ML estimates (not simulated directly):

| Compound | Space group | Functional | Vibrational free energy (600 K) [meV/atom] |
|---|---|---|---|
| rhombohedral Sc7Os3Mg | R-3c | ML-DFT (r2SCAN) | -155 |
| orthorhombic AsCrO4 | Cmmm | ML-DFT (r2SCAN) | 4 |
| YScTeO6 | P-31c | ML-r2SCAN+U | -32 |
| orthorhombic TiSc4N5 | Immm | ML-DFT (r2SCAN) | -16 |
| Cu3InO6 | Cmmm | ML-r2SCAN+U | -38 |
| LaRh2Si2 | I4/mmm | ML-DFT (r2SCAN) | -122 |
| CrCo3 | I4/mmm | ML-DFT (r2SCAN) | -110 |
| monoclinic Li2P3 | C2/m | ML-DFT (r2SCAN) | -82 |
| monoclinic La2SrBr8 | C2/m | ML-r2SCAN+rVV10 | -233 |
| Be2Si2As3P | C2 | ML-DFT (r2SCAN) | -61 |
| Y2GaCoO6 | R3 | ML-r2SCAN+U | -41 |
| orthorhombic HfNaCsTe3 | Cmcm | ML-DFT (r2SCAN) | -252 |
| Ca2MnTeO6 | R3 | ML-r2SCAN+U | -50 |
| monoclinic Ga2AsBiS6 | C2/c | ML-DFT (r2SCAN) | -147 |
| monoclinic Li3DyB2O6 | P2_1/c | ML-DFT (r2SCAN) | 7 |
| tetragonal GdCsS4 | P4/nbm | ML-r2SCAN+rVV10 | -159 |
| CaPdF6 | P-31c | ML-DFT (r2SCAN) | -86 |
| triclinic Cu2ScYSr2Te5C | P-1 | ML-r2SCAN+rVV10 | -195 |
| trigonal K2GeF6 | P-3m1 | ML-DFT (r2SCAN) | -103 |
| rhombohedral BSe | R-3m | ML-r2SCAN+rVV10 | -32 |
| Cs3La2Br9 | Pcca | ML-r2SCAN+U+rVV10 | -277 |
| tetragonal MoRuCdO6 | P4_2nm | ML-DFT (r2SCAN) | -48 |
| monoclinic NbAcO4 | C2/c | ML-DFT (r2SCAN) | -70 |
| cubic Sr4Si3P7Au | P-43n | ML-r2SCAN+rVV10 | -128 |